Surrogate-model predictions

Task: estimate the estimated r2SCAN+rVV10 result for a TiGa3(112)/LaS(100) junction.
Answer: work of interfacial separation 1.4 J m⁻²